We used a machine-learned model to estimate what the named method would give for every value below; these are not calculations or measurements. Some random noise has been added.

For Zn on the Si sublattice located at the SiGe (001)/CaGe boundary (remark: an idealized interface), the ML-estimated r²SCAN bulk-to-interface segregation energy is -1.5 eV.
In the case of substitutional In at the junction of Ir and Si (110) (remark: an idealized interface), the bulk-to-interface transfer energy (dopant energy at the best interface site minus that in the semiconductor) from ML-estimated r²SCAN is -1.95 eV.
Applied to PdCoO₂ on Si (111) with the Zn interstitial at the interface (remark: an idealized interface), ML-estimated r²SCAN gives the bulk-to-interface transfer energy (dopant energy at the best interface site minus that in the semiconductor) as about -2.39 eV.
Density functional theory with ML-estimated r²SCAN puts the dopant segregation energy (positive if the dopant prefers the semiconductor interior to every interface site) for B on the Si sublattice placed at the RhBi-on-Si (001) interface (remark: an idealized interface) at -0.77 eV.
For the Al-on-Si substitution at the interface between SiO₂ and SiGe₃ (001) (remark: an idealized interface; a learned potential made the glass), the interfacial segregation energy expected from ML-estimated r²SCAN is -0.4 eV.
The segregation energy (final minus initial energy as the dopant leaves the semiconductor interior for the best interface site) obtained with ML-estimated r²SCAN for Mg at a site normally held by Si at the interface that Si (110) forms with Lu (remark: an idealized interface) is -2.3 eV.
Density functional theory with ML-estimated r²SCAN puts the best-site segregation energy for a single As atom replacing Ge at the interface that Ge (001) forms with LaRh₃ (remark: an idealized interface) at -1.44 eV.
Result for an interface between Hf₂Ga₃ (relaxed from COD 1522706) and Ge (111) containing the W_i defect (remark: an idealized interface), ML-estimated r²SCAN level, solute segregation energy (energy with the dopant at its preferred interface site less that with it in the semiconductor): about -3.5 eV.
Evaluating the interface segregation energy (lowest-energy interface site minus semiconductor bulk site) for interstitial Cu at the SiGe (001) face beneath a layer of Y₂In (relaxed from COD 1539401) (remark: an idealized interface) with ML-estimated r²SCAN gives about -2.2 eV.
The ML-estimated r²SCAN value of the bulk-to-interface transfer energy (dopant energy at the best interface site minus that in the semiconductor) for one Li atom in an interstitial position where ZrSi₂ meets Si (110) (remark: an idealized interface) is about -1.00 eV.
In this work, the dopant segregation energy (positive if the dopant prefers the semiconductor interior to every interface site) for an interface between Rh₂Ge (Co2Si type) and Ge (111) containing a single Ga atom replacing Ge (remark: an idealized interface) at the ML-estimated r²SCAN level is about -0.3 eV.
